ML-PBEsol predicts that LiPuNpCuB₂O₂ (Pm) has a ρ(300 K) of 109 micro-ohm cm. ML-r2SCAN gives the Cu host with Rh solute at T = 850 K a GB segregation free energy of -0.1 eV. ML-r²SCAN with HSE06 band edges predicts that the point defect N_P in AlGeP (P3m1) (in the growth limit that most favours this defect) (remark: further charges may be stable) has a formation energy with the Fermi level at midgap of 1.7 eV. ML-r²SCAN with hybrid band edges predicts that the La₀.₆Lu₀.₄O₁.₅/Si insulator-semiconductor interface (remark: a learned potential made the glass; this method failed a lab check) has a CBO (La₀.₆Lu₀.₄O₁.₅ relative to Si) of 1.8 eV. ML-r²SCAN+rVV10 gives RbCdInBi2 (Pa-3) a compression modulus of 27 GPa. ML-r2SCAN predicts that Sr₂Co₅Ga₂ (R-3m) has a plasma frequency ωp of 3.1 eV. ML-B3LYP predicts that BaSi(PO₄)₂ (R-3m) has an estimated E_gap of 7.7 eV. ML-r²SCAN with hybrid band edges predicts that the Zr₀.₆Hf₀.₄O₁.₂₂N₀.₅₂/Si insulator-semiconductor interface (remark: a learned potential made the glass; this method failed a lab check) has a CBO (Zr₀.₆Hf₀.₄O₁.₂₂N₀.₅₂ relative to Si) of 0.7 eV. ML-r2SCAN predicts that MgB₄S₇ (Pmn2₁) (remark: without LO-TO splitting) has a highest optical phonon frequency at Γ of 770 1/cm. ML-PBE0 predicts that RbTlPr₄Ta₂W₄O₂₄ (P-1) (remark: without LO-TO splitting) has a highest optical phonon frequency at Γ of 982 1/cm. ML-r²SCAN+rVV10 with HSE06 band edges predicts that a HfN(100) [Fm-3m]/TbN(100) [Fm-3m] Schottky contact (remark: this method failed a lab check; 4f levels left out) has a φBn of -0.4 eV. ML-r2SCAN predicts that the (105) surface plane of Sc₆Rh₅Ag (Immm) has a surface formation energy of 1.6 J m⁻². ML-r²SCAN+rVV10 with HSE06 band edges gives a V₈N(110) [P4₂/mnm]/ZnTe(100) [F-43m] Schottky contact (remark: this method failed a lab check) a φBn of 1.2 eV. ML-r2SCAN gives BiAg₆Si₈ (R-3) a plasma frequency ωp of 3.5 eV. ML-r2SCAN predicts that Ca₈Mn₃Se₈ (C2/m) has an estimated E_gap of 0.5 eV. ML-r2SCAN gives the (010) surface plane of Cs₃Rb₂P₅Se₁₅ (Pmn2₁) a VBM depth below vacuum of 4.9 eV. ML-r²SCAN with HSE06's shift gives melt-quenched amorphous arsenic-antimony-tellurium (22 at.% As, 21 at.% Sb and 57 at.% Te) (remark: a learned potential made the glass; this method failed a lab check) an estimated optical band gap Eg from the Tauc plot of 0.6 eV. ML-r²SCAN+rVV10 with HSE06 band edges gives the point defect Ge_In in InGeSe₃ (P-31m) (remark: further charges may be stable) a (1+/0) level relative to the valence band maximum of 1.0 eV. ML-r2SCAN gives a largely disordered AgAl gate electrode on ZrO₂, interfacial oxygen 7 nm⁻² (remark: a learned potential made the glass) an unrelaxed work of separation of 4.2 J m⁻². ML-r²SCAN+rVV10 predicts that LaCl2F (I4/m) has a formation energy from the elements of -3.4 eV per atom. ML-r²SCAN+rVV10 gives C₁₂H₁₃N₃S (P-1) a shear modulus of 5 GPa. ML-r2SCAN predicts that RbSOF5 (P1) has a shear modulus of 4.7 GPa. ML-r²SCAN+rVV10 predicts that the Na(110)–La-terminated La₂SiO₅(010) interface (remark: this method failed a lab check) has an ideal work of separation of 0.6 J m⁻². ML-r²SCAN+U gives SrMnGe₃O₉ (I-42d) a me* of 8 m₀. ML-r2SCAN predicts that the (131) surface plane of Sn₃Bi (Cmcm) has a work function Φ of 4.1 eV. ML-r²SCAN+rVV10 predicts that melt-quenched amorphous aluminum-nitrogen-hydrogen (42 at.% Al, 39 at.% N and 19 at.% H, 2.331 g/cm3) (remark: a learned potential made the glass) has an energy of formation of -1.4 eV per atom. ML-PBEsol + spin-orbit coupling predicts that TiMnS₆ (Pmmm) has a ρ(300 K) of 82 micro-ohm cm. ML-r²SCAN+rVV10 predicts that melt-quenched amorphous arsenic-antimony-tellurium (29 at.% As, 41 at.% Sb and 30 at.% Te) (remark: a learned potential made the glass) has an energy of formation of 0.1 eV per atom. ML-r2SCAN gives the (100) surface plane of Ru₃B₂ (Pnma) a work function Φ of 4.7 eV. ML-r2SCAN predicts that the Ti host with Sb solute at T = 650 K has a GB segregation free energy of -0.3 eV. ML-HSE06 gives the point defect Se_As in ordered Ga₀.₈₇₅Al₀.₁₂₅As (F-43m) (remark: further charges may be stable) a (1+/0) level relative to the valence band maximum of 1.5 eV. ML-r²SCAN+rVV10 predicts that a dilute Ga solute in Sb (R-3m) has a solution energy relative to the elemental solute of 0.2 eV.